# Properties predicted by machine learning for possibly hypothetical materials

Be1 Ca1 Cl1 O4 P1 (space group P21/c) | ML-DFT-r2SCAN | shear modulus 45.8 GPa
Cr4 Ga8 La1 (space group I4/mmm) | ML-DFT-r2SCAN | shear modulus 60 GPa
Im-3m V(111) on P63/mmc YCuO2(10-10) | ML-r²SCAN+rVV10 with HSE06 band edges (remark: this method failed a lab check) | electron barrier 1.52 eV
O8 Sn1 Zr3 (space group Fmm2) | ML-DFT-r2SCAN | electronic permittivity 4.70
amorphous Ge41Sb12Se47 | an ML model of a learned potential | density 4.83 g/cm³
glassy SiCaON (25.6 at.% Si, 12.6 at.% Ca, 57.4 at.% O and 4.3 at.% N) | ML-DFT-r2SCAN (remark: a learned potential made the glass) | static dielectric constant 7.36
MnPt(110) on Rh2P(110) | ML-r²SCAN+rVV10 (remark: this method failed a lab check) | work of separation 3.56 J/m²
Zn2SeS (space group I-42d), temperature: 300 | ML-DFT-r2SCAN | mean lattice thermal conductivity with one isotope of each element at 300 K by the Boltzmann equation in r2SCAN 19.6 W/(m K)
Ca2 Ga1 Sb1 (space group Fm-3m), (111) face | ML-r²SCAN+rVV10 | surface energy 0.62 J/m2
In1 N1 Pu1 Y3 (space group P63mc), (10-10) face | ML-DFT-r2SCAN | work function 3.19 eV
ZnSe2 (space group P23) | ML-DFT-r2SCAN | electronic permittivity by r2SCAN 10.1
Pm-3m TaIr3(110) on F-43m CuI(110) | ML-r²SCAN+rVV10 with HSE06 band edges (remark: this method failed a lab check) | electron barrier 1.58 eV
Co2 Y2 Zr1 (space group Immm) | ML-DFT-r2SCAN | plasma frequency 2.69 eV
F6 Ni2 Sr1 (space group Pbcn), (311) face | ML-DFT-r2SCAN | ionization energy 6.40 eV
C-terminated Ti3AlC(111)–CuPd(110) interface | ML-r²SCAN+rVV10 (remark: this method failed a lab check) | work of separation 4.07 J/m²
La1 Pt8 Sr3 (space group R3m) | ML-DFT-r2SCAN | estimated band gap 0.00 eV
Fe2RhB (space group I-4), (001) surface | ML-DFT-r2SCAN | work function 4.69 eV
Zr8Si9Te8 (space group P-4m2), neutral Zr vacancy, Zr-rich | ML-r²SCAN+rVV10 | defect formation energy 4.34 eV
a-HfO2 covered by Ta3Tc | ML-DFT-r2SCAN (remark: a learned potential made the glass; this method failed a lab check) | effective work function 3.78 eV
Mo(111)/1L-h-BN junction | ML-r²SCAN+rVV10 with HSE06 band edges (remark: this method failed a lab check) | electron barrier 1.89 eV
ordered Hf0.5Ti1.5Mg3Ga5Cu2 (space group R-3m) | ML-DFT-r2SCAN | plasma frequency 3.11 eV
Al2SiTe (space group P-3m1), Al vacancy, in the growth that favours it most | ML-r²SCAN with HSE06 band edges (remark: further charges may be stable) | formation energy with Fermi level in mid gap 2.00 eV
Os(0001) on LiYF4(112) (scheelite structure) | ML-r²SCAN+rVV10 (remark: this method failed a lab check) | work of separation 0.59 J/m²
a-Al2O3 covered by largely disordered Zr3Ca, with 7 O/nm² at the interface | ML-DFT-r2SCAN (remark: a learned potential made the glass) | unrelaxed work of separation 2.69 J/m²